amorphous Ta68Ti27Si5 oxide | ML-r2SCAN (remark: a learned potential made the glass) | static relative permittivity: 19.8
amorphous Ti57Hf35Nb8 oxide | ML-r2SCAN (remark: a learned potential made the glass) | static relative permittivity: 25.2
As23In21Se56 glass | ML-r2SCAN (remark: a learned potential made the glass) | static relative permittivity: 16.5
amorphous Si68Pt27Ga5 oxide | ML-r2SCAN (remark: a learned potential made the glass) | static relative permittivity: 5.34
amorphous Ge36Si33Ta25Nb6 oxide | ML-r2SCAN (remark: a learned potential made the glass) | static relative permittivity: 7.5
W0.38Ta0.31Nb0.26Pb0.05O2.615 glass | ML-r2SCAN (remark: a learned potential made the glass) | static relative permittivity: 15.5
Sn0.6Ge0.22W0.18O2.18 glass | ML-r2SCAN (remark: a learned potential made the glass) | static relative permittivity: 12.4
amorphous S44As36Te20 | ML-r2SCAN (remark: a learned potential made the glass) | static relative permittivity: 13.3
amorphous Si68Al17P15 oxide | ML-r2SCAN (remark: a learned potential made the glass) | static relative permittivity: 4.14
Ti0.83Si0.11Nb0.06O2.03 glass | ML-r2SCAN (remark: a learned potential made the glass) | static relative permittivity: 25.2
Ge45Sb4Se16Si35 glass | ML-r2SCAN (remark: a learned potential made the glass) | static relative permittivity: 18.0
P0.9Al0.1OxNy glass (N/(N+O) = 0.7) | ML-r2SCAN (remark: a learned potential made the glass) | static relative permittivity: 7.5
Ge29Se40Te19Zn12 glass | ML-r2SCAN (remark: a learned potential made the glass) | static relative permittivity: 15.0
Si0.59Al0.24La0.17OxNy glass (N/(N+O) = 0.24) | ML-r2SCAN (remark: a learned potential made the glass) | static relative permittivity: 9.7
Si0.91Ca0.09OxNy glass (N/(N+O) = 0.56) | ML-r2SCAN (remark: a learned potential made the glass) | static relative permittivity: 7.46
amorphous Ga66Zn20Mg14 oxide | ML-r2SCAN (remark: a learned potential made the glass) | static relative permittivity: 11.3